This document contains no calculations or measurements, only machine-learned estimates of what each named method would give. Some random noise has been added.

For substitutional vanadium on the Ge site with the V_Ge defect as its nearest neighbour in SiGe, ordered as zinc blende (the real alloy is random), we find the ML-predicted HSE06 neutral-pair binding energy to be 2.47 eV.
Note on In at a site normally held by Si where Hf meets Si(001) (remark: an idealized interface): dopant segregation energy with ML-predicted r2SCAN is -1.0 eV.
This section concerns the Pt2Si/SiGe(001) heterointerface hosting Sn on a host lattice site (remark: an idealized interface), whose best-site segregation energy in ML-predicted r2SCAN is 0.3 eV.
The relaxed adhesion energy (work per area to split the interface, minimized over which surface keeps the impurity) for the interface between W(110) and Fe2P-type Pd2Si(0001) containing O at 3/4 monolayer coverage (remark: this method has passed no lab check, and failed one on pairs that react), according to ML-predicted r2SCAN+rVV10, is 1.35 J/m2.
The binding energy (separated minus paired, all defects neutral) for the first-neighbour pair formed by the W interstitial and one H atom in place of a host Si atom in SiGe, according to ML-predicted HSE06, is 2.2 eV.
According to ML-predicted r2SCAN, the segregation energy per atom (most stable interface position minus a position inside the semiconductor) for Ti at an interstitial site placed at the HfGe-on-SiGe(001) interface (remark: an idealized interface) equals about -2.6 eV.
The ML-predicted HSE06 value of the defect-pair binding energy (all species neutral, positive for attraction) for fluorite CeO2 with the Ru_Ce substitutional defect sitting right next to the Mn interstitial is about 4.00 eV.
At the ML-predicted HSE06 level, the binding energy (neutral pair relative to its separate neutral parts, positive if bound) for the first-neighbour pair formed by Fe on the Si sublattice and the Cd_Si substitutional defect in silicon is 0.6 eV.
The ML-predicted HSE06 pair binding strength (energy by which the neutral pair lies below its separate neutral constituents) for GaAs with Bi substituting for As sitting right next to the Zr interstitial is 0.1 eV.
For a system consisting of an extra Au atom between lattice sites at the interface of Nb3Sn on Si(001) (remark: an idealized interface), the ML-predicted r2SCAN interfacial dopant segregation energy is about -2.7 eV.
System: Sb on the Ga sublattice paired with the Sb_In substitutional defect at nearest-neighbour distance in InGaZnO4; functional: ML-predicted HSE06; defect binding energy (pair and separate parts all uncharged, positive means bound): -0.2 eV.
ML-predicted r2SCAN puts the interfacial work of separation for Mo(110) deposited over 0.42 ML of B on C-ended W2C(110) (ζ-Fe2N structure) (remark: not checked against measurements) at 3.4 J/m2.
Result for the Ag interstitial and P substituting for O on neighbouring sites in Y2O3 (Ia-3), ML-predicted HSE06 level, defect binding energy (pair and separate parts all uncharged, positive means bound): about 4.6 eV.
The ML-predicted HSE06 functional places the neutral binding energy (referenced to the two isolated neutral defects, positive if pairing is favoured) for Hf substituting for Ge adjacent to interstitial Cr in SiGe (F-43m) at about 1.22 eV.
We report the ML-predicted r2SCAN segregation energy (negative when the best interface site is more stable than a site inside the semiconductor) for the Cr interstitial at the Ge(001) face beneath a layer of NiSi2 (remark: an idealized interface) as -3.8 eV.
